Estimates, from a fitted model

Columns: ML-estimated energy gap [electron-volts]; ML-estimated compression modulus [GPa]
Na1.6Li0.4Te = 2.67, 23
Ta0.71Hf0.5N0.29O1.5 = 1.36, 230
B0.04Ga0.96As = 1.39, 77
Ba2CuO3 = 1.35, 100
Ga0.01In0.985Te0.995P0.01 = 0.48, 30
CsPbBr0.71Cl2.29 = 2.78, 19
TeO = 2.18, 34
KYSiS4 = 3.63, 28
Mg2HgS3 = 2.90, 56
Cs4V21S25 = 0.39, 55
SmHSeO5 = 4.86, 77
Li2TeIrO6 = 1.16, 110
Gd3GaHgS7 = 2.60, 68
NaGdC4O8 = 3.98, 50
PbI3.2Br0.8 = 1.71, 13
NaGdTe3 = 0.62, 29